crystal, space group, system, functional, remark, result
RbCdF4·2H2O, C2/c, 300 K, ML-r2SCAN+U, -, κ_lat without phonon-isotope scattering 0.98 W/(m·K)
Y3MgSn2Te4Pd9, P1, -, ML-HSE06 hybrid DFT, -, estimated energy band gap 0.00 eV
interface of SiGe (78.125% Ge) with GeSn (6.25% Sn) on GaAs(001), -, -, ML-HSE06 + SOC, this method failed a lab check, valence band discontinuity ΔEv (positive if higher in the first layer) -0.32 eV
monolayer Bi2Se3 on Cu(110), -, -, ML-r2SCAN+rVV10, -, work of adhesion W_adh for rigid separation 1.64 J m⁻²
F24 H12 Mg1 Pb2 Zn1, P-1, -, ML-HSE06 hybrid DFT, -, estimated energy band gap 5.26 eV
Ba4 O19 Sb6, I23, "missing Sb atom, under the most favorable growth conditions for the defect", ML-r2SCAN with HSE06 band edges, further charges may be stable, defect formation energy at mid-gap 7.61 eV
Al3Mg/a-ZrO2, -, -, ML-r2SCAN meta-GGA, a learned potential made the glass; this method failed a lab check, gate electrode EWF 3.58 eV
interface of In0.25Ga0.75As0.1875Sb0.8125 with InAlAs (25% In) on CdS0.6875Se0.3125(110), -, -, ML-HSE06 + SOC, this method failed a lab check, valence band discontinuity ΔEv (positive if higher in the first layer) 1.07 eV
Mo2 S7 Zn1(101), P21, from the bulk band edges, ML-HSE06 hybrid DFT, -, valence band maximum below the vacuum level 6.14 eV
KPO3, P21/c, Y on O's site, ML-r2SCAN with HSE06 band edges, further charges may be stable, acceptor ionization energy (−/0) 5.09 eV
KReAsPO8, Cc, -, ML-r2SCAN meta-GGA, -, formation enthalpy -1.91 eV/atom
"melt-quenched amorphous HfBAlMgON (18.4 at.% Hf, 9 at.% B, 7 at.% Al, 4.7 at.% Mg, 51.8 at.% O and 9.1 at.% N)", -, -, ML-r2SCAN with HSE06's shift, a learned potential made the glass; this method failed a lab check, estimated Tauc optical gap 4.57 eV
AgPtBrF6, P42nm, "(100) surface, from the bulk band edges", ML-HSE06 hybrid DFT, -, valence band maximum below the vacuum level 8.46 eV
C7 Rh12 Y2, P-3, -, ML-r2SCAN meta-GGA, -, plasma frequency 2.42 eV
"melt-quenched amorphous Ni–P–S (8 at.% Ni, 19 at.% P and 73 at.% S)", -, -, ML-r2SCAN meta-GGA, a learned potential made the glass; the modulus is about 15% above a fully relaxed glass's, elastic modulus 14.6 GPa
Bi1 Ge2 Rh9, P4/mmm, -, ML-r2SCAN meta-GGA, -, estimated energy band gap 0.00 eV
interface of SiGe (31.25% Ge) with SiGe (43.75% Ge) on AlAs0.4375Sb0.5625(001), -, -, ML-HSE06 + SOC, this method failed a lab check, conduction band discontinuity ΔEc (positive if higher in the second layer) 0.10 eV
cubic Cr(100) covered by rhombohedral KErS2(10-14), -, -, ML-r2SCAN+rVV10, this method failed a lab check, work per unit area to separate the interface into two free surfaces 1.29 J m⁻²
Au1 Br6 Cu1 Rb1, P1, -, ML-HSE06 hybrid DFT, -, estimated energy band gap 1.74 eV
Se8 Zr9, Imm2, -, ML-r2SCAN meta-GGA, -, shear modulus 63 GPa
Cd1 Mg1 Se2, I-42d, missing Se atom, ML-r2SCAN+rVV10 with HSE06 band edges, further charges may be stable, acceptor ionization energy (−/0) 2.77 eV
amorphous As37S52Se11, -, -, ML-HSE06 hybrid DFT, a learned potential made the glass, estimated E_gap (excl. tail states) 2.57 eV
tetragonal CuAl2(101) covered by TiSi2(001) [Fddd], -, -, ML-r2SCAN+rVV10, this method failed a lab check, work per unit area to separate the interface into two free surfaces 2.73 J m⁻²
"MoW/a-ZrO2, with 4.5 interfacial O atoms per nm²", -, -, ML-r2SCAN meta-GGA, a learned potential made the glass; this method failed a lab check, gate electrode EWF 4.19 eV